## Ru3Nb6O11(0001) (P-3m1) covered by hexagonal BN(0001)
ML-r²SCAN+rVV10 results
remark: this method failed a lab check
work of separation per unit area: 0.46 J/m^2

## AlSb(110) covered by Ag(110)
ML-r²SCAN+rVV10 results
remark: this method failed a lab check
work of separation per unit area: 1.27 J/m^2

## I41/amd Sn(100) on P63/mmc MoTe2(0001)
ML-r²SCAN+rVV10 results
remark: this method failed a lab check
work of separation per unit area: 0.41 J/m^2

## AgScSe2(0001) covered by TiTc(100)
ML-r²SCAN+rVV10 results
remark: this method failed a lab check
work of separation per unit area: 2.34 J/m^2

## BaCu2S2(100) covered by KPrO2(0001)
ML-r²SCAN+rVV10 results
remark: this method failed a lab check
work of separation per unit area: 0.88 J/m^2

## ZnIn2Te4(100) covered by rhombohedral InSe(0001)
ML-r²SCAN+rVV10 results
remark: this method failed a lab check
work of separation per unit area: 0.12 J/m^2

## TiRe(110) covered by hexagonal MoTe2(0001)
ML-r²SCAN+rVV10 results
remark: this method failed a lab check
work of separation per unit area: 1.60 J/m^2

## F-43m TiCoSb(110) on R-3m RbHoSe2(10-14)
ML-r²SCAN+rVV10 results
remark: this method failed a lab check
work of separation per unit area: 0.96 J/m^2

## Fm-3m NbN(100) on Fm-3m HgPo(100)
ML-r²SCAN+rVV10 results
remark: this method failed a lab check
work of separation per unit area: 1.27 J/m^2

## hexagonal TiSi2(10-11) covered by trigonal Si3N4(10-10)
ML-r²SCAN+rVV10 results
remark: this method failed a lab check
work of separation per unit area: 2.28 J/m^2

## NbFeSb(110) covered by La10Si8O3(10-10)
ML-r²SCAN+rVV10 results
remark: this method failed a lab check
work of separation per unit area: 2.39 J/m^2

## MgTa2O6(100) covered by BaNiO3(11-20)
ML-r²SCAN+rVV10 results
remark: this method failed a lab check
work of separation per unit area: 1.38 J/m^2

## GdGaO3(100) covered by FeCo(110)
ML-r²SCAN+rVV10 results
remark: this method failed a lab check
work of separation per unit area: 1.82 J/m^2

## Pm-3m ZrIr3(110) on P4/mmm CoPt(101)
ML-r²SCAN+rVV10 results
remark: this method failed a lab check
work of separation per unit area: 4.73 J/m^2

## Zr5Al3C(10-11) covered by ScGe(010)
ML-r²SCAN+rVV10 results
remark: this method failed a lab check
work of separation per unit area: 2.45 J/m^2

## TlCl(110) covered by GeSe(100)
ML-r²SCAN+rVV10 results
remark: this method failed a lab check
work of separation per unit area: 0.36 J/m^2